Estimates, from a fitted model

# ML-estimated band gap [electronvolts]; ML-estimated enthalpy of formation from the elements [eV/at.]; ML-estimated melting point [kelvin]; ML-estimated Young's modulus [gigapascals]; ML-estimated Debye temperature [K]
S2Se2SiSr2 3.23 -1.7 1424 51 240
Gd<sub>4</sub>Hf<sub>3</sub>O<sub>12</sub> 5.46 -3.9 2689 220 440
Zn<sub>0.9</sub>Cd<sub>0.1</sub>P<sub>2</sub>Se<sub>4</sub> 1.86 -0.30 737 32 180
Cd<sub>0.5</sub>Zn<sub>0.5</sub>S<sub>0.6</sub>Se<sub>0.4</sub> 2.49 -0.9 1536 63 240
Ag<sub>2</sub>BeSiSe<sub>4</sub> 2.77 -0.49 1112 54 220
Cu<sub>2</sub>Zn<sub>0.83</sub>Cd<sub>0.17</sub>SnS<sub>4</sub> 1.48 -0.59 1256 76 300
SrDyCsO<sub>3</sub> 4.97 -3.0 1999 110 320
PbTiS<sub>3</sub> (space group Pbam, orthorhombic) 0.83 -1.1 1202 53 220
KLaSnO<sub>4</sub> 4.46 -2.7 1893 140 420
Tl<sub>3</sub>Dy<sub>3</sub>Se<sub>10</sub> 1.22 -1.1 1181 44 170
VGeRu<sub>2</sub> 0.28 -0.44 1969 300 440
SiF<sub>0.05</sub>O<sub>1.95</sub> 8.82 -3.2 1468 100 590
Gd<sub>0.71</sub>Er<sub>0.29</sub>VS<sub>4</sub> 1.51 -1.4 1422 57 270
La(ScS2)3 1.86 -2.3 1776 100 360
MgZrSiAg2Se6 1.74 -0.9 1203 50 210
TaInBrO<sub>2</sub> 1.50 -1.9 1173 73 210
Cu<sub>3</sub>RbSn<sub>2</sub>O<sub>6</sub> 2.06 -1.4 1392 90 320
Rb<sub>3</sub>Y<sub>0.99</sub>Ce<sub>0.01</sub>P<sub>2</sub>O<sub>8</sub> (space group P2<sub>1</sub>/m, monoclinic) 7.51 -2.9 1578 66 350
Cu<sub>0.85</sub>InMg<sub>0.15</sub>Te<sub>2</sub> 1.06 -0.38 1052 48 190
Cd<sub>0.5</sub>Ca<sub>0.5</sub>H<sub>6</sub>C<sub>6</sub>BrNO<sub>3</sub> 3.27 -0.54 596 20 260
Cd<sub>0.95</sub>Hg<sub>0.05</sub>S 2.23 -0.75 1589 48 210
Cs<sub>3</sub>ScBr<sub>6</sub> 4.32 -2.1 981 18 130
OSbTbZn (space group P4/nmm) 1.11 -1.8 1706 71 250
Pr0.2Ho0.8Ni0.92Sb 0.15 -1.0 1746 140 310
Er<sub>2</sub>B<sub>2</sub>Cl<sub>1.6</sub>F<sub>0.4</sub>O<sub>5</sub> (space group Pbam, orthorhombic) 6.28 -3.2 1525 100 380
Pt<sub>2</sub>SbS<sub>1.82</sub>Se<sub>0.18</sub>I<sub>3</sub> 1.21 -0.32 853 32 140
Ba<sub>2</sub>InBiTe<sub>5</sub> 1.18 -1.1 1111 42 160
CsNaSi<sub>1.6</sub>Tm<sub>0.4</sub>O<sub>5</sub> 6.16 -3.0 1423 79 380
Li0.67Ag0.33InSe2 1.82 -0.79 1101 40 200
LiCdP0.8As0.2 1.13 -0.57 1235 90 350
Cu<sub>0.2</sub>Pd<sub>0.8</sub>TaN<sub>2</sub> 0.91 -0.64 1806 210 360
Sr<sub>0.06</sub>Pb<sub>0.94</sub>S 0.63 -0.59 1337 73 200